# Predictions of a model fitted to DFT for real and hypothetical materials

ML-r2SCAN meta-GGA gives ScAg$_{2}$In (P6$_{3}$/mmc) an unscreened plasma frequency of 4.20 eV. ML-r2SCAN meta-GGA gives Cs$_{4}$K$_{4}$Zr$_{2}$Ge$_{5}$O$_{16}$ (P-1) an optical permittivity ε$_{opt}$ of 3.17. ML-HSE06 hybrid DFT predicts that BaTcO$_{3}$ (I-4m2) has a predicted E$_{gap}$ of 2.54 eV. ML-r2SCAN meta-GGA predicts that CaBiScSe$_{4}$ (Cmc2$_{1}$) (remark: without LO-TO splitting) has a maximum zone-center phonon frequency (no LO-TO splitting) of 262 cm-1. ML-r2SCAN meta-GGA predicts that the (001) surface of Sr$_{4}$MgSn$_{11}$O$_{16}$ (Pm) has a surface energy σ of 0.31 J/m^2. ML-r²SCAN+rVV10 predicts that P42/mnm MoO2(101) on P-4m2 HgCdTe2(001) [zincblende (100)], fit 2 (remark: this method failed a lab check) has a W$_{sep}$ of 0.63 J/m^2. ML-r2SCAN meta-GGA predicts that CsH$_{3}$ (R3m) has an electron effective mass of 1.06 m₀. ML-r²SCAN+rVV10 predicts that KYSiS$_{4}$ (P2$_{1}$) (at 300 K) has a monoisotopic lattice thermal conductivity of 1.12 W/m·K.